Estimated by a model fitted to DFT

Q: What does ML-HSE06 give for Hf on Ga's site next to O on As's site in zinc-blende GaAs (space group F-43m)?
A: The binding energy E_b (energy cost of separating the pair) for Hf_Ga⁺¹ + O_As⁺¹ -> (Hf_Ga-O_As)⁺² is 0.1 eV.

Task: estimate the ML-HSE06 result for lutetium interstitial migration in hexagonal MoS₂ (space group P6₃/mmc) (bulk 2H, q=+3).
Answer: migration barrier 1.43 eV

Task: estimate the ML-predicted r2SCAN result for silver interstitial migration in cubic C (space group Fd-3m) (diamond-cubic, q=+1).
Answer: migration barrier 2.33 eV

Q: What does ML-HSE06 give for an oxygen-on-silicon antisite defect complexed with a substitutional arsenic impurity at the silicon site in alpha-quartz SiO₂ (space group P3₂21) (remark: shallow levels aren't counted)?
A: The trap level E_t − E_v (+2/+1) is 0.94 eV.

Task: estimate the ML-predicted HSE06 result for a substitutional zirconium impurity at the silicon site complexed with a substitutional sodium impurity at the silicon site in beta-Si₃N₄.
Answer: binding energy E_b (energy cost of separating the pair) for Na_Si⁻² + Zr_Si⁰ -> (Na_Si-Zr_Si)⁻² 0.42 eV

Q: What does ML-predicted HSE06 give for In on Hf's site next to Nb on Hf's site in monoclinic HfO2 (space group P21/c)?
A: The binding energy E_b (energy cost of separating the pair) for In_Hf⁻¹ + Nb_Hf⁻¹ -> (In_Hf-Nb_Hf)⁻² is -0.16 eV.

Q: What does ML-predicted HSE06 give for a substitutional zirconium impurity at the indium site complexed with a substitutional tantalum impurity at the indium site in bixbyite In₂O₃?
A: The binding energy E_b (energy cost of separating the pair) for neutral pair from neutral constituents is -0.57 eV.

Q: What does ML-predicted HSE06 give for a substitutional zirconium impurity at the yttrium site complexed with a substitutional magnesium impurity at the yttrium site in bixbyite Y₂O₃?
A: The binding energy E_b (energy cost of separating the pair) for Mg_Y⁰ + Zr_Y⁺¹ -> (Mg_Y-Zr_Y)⁺¹ is 0.19 eV.